Crystal, Symmetry, Method, Interband ε2 (0.5 eV)
Mn3Ge3TeSe2S3, Amm2, ML-r2SCAN+rVV10, 9.0
YMg₅Rh₂, No. 71, ML-DFT (r2SCAN), 84
MgSc₂₃SiS₂₈, No. 99, ML-DFT (r2SCAN), 20.8
Ba₆PdGa, No. 150, ML-DFT (r2SCAN), 47
Sc₂Ir₃GaSn₄, No. 115, ML-DFT (r2SCAN), 56
Na8B10PPt21, Cmcm, ML-DFT (r2SCAN), 43.9
Ba₂Pt₄AgZn₃, No. 115, ML-DFT (r2SCAN), 43.9
ScZr₂Ru₄Zn, No. 47, ML-DFT (r2SCAN), 72
SrCuAg₄Ga₂, No. 166, ML-DFT (r2SCAN), 63
Fe₃Zn₃B, No. 6, ML-DFT (r2SCAN), 60
ScIrCuSi₂, No. 119, ML-DFT (r2SCAN), 58
WPd₆Cu, No. 123, ML-DFT (r2SCAN), 36.8
Cu₃Cr, No. 87, ML-DFT (r2SCAN), 55
FeNi₄B₄, No. 137, ML-DFT (r2SCAN), 65
La₃₁Sc₇Zn₃₇Co₄, No. 40, ML-DFT (r2SCAN), 91
ScAuO, No. 187, ML-DFT (r2SCAN), 12.3
Sr3PtSi3, C2/m, ML-DFT (r2SCAN), 23.1
POZnGa2, Cmcm, ML-DFT (r2SCAN), 7.7
InAs₄O₁₂, No. 229, ML-DFT (r2SCAN), 5.8
Pd₄CuMn₃, No. 123, ML-DFT (r2SCAN), 25.8
Co₂Zn₃Ga₃, No. 6, ML-DFT (r2SCAN), 33.8
Ti2Si2Ag4Pt3Rh6, P4/mmm, ML-DFT (r2SCAN), 60
Mn₂RhPd, No. 25, ML-DFT (r2SCAN), 50
La₂Ni₂Si, No. 71, ML-DFT (r2SCAN), 49
Ba2CaAuN, P4/mmm, ML-r2SCAN+rVV10, 29.2
Ca3Rh2Ga4, C2/m, ML-DFT (r2SCAN), 63
SrAl₅In₂, No. 71, ML-DFT (r2SCAN), 61
Ti₅W, No. 12, ML-DFT (r2SCAN), 91
AgTe, No. 63, ML-r2SCAN+rVV10, 15.8
Mg2Zn2SnAs4, C2/m, ML-r2SCAN+rVV10, 3.52
MnAsSe, No. 62, ML-DFT (r2SCAN), 33.6
SrCu₃Ge₂, No. 12, ML-DFT (r2SCAN), 56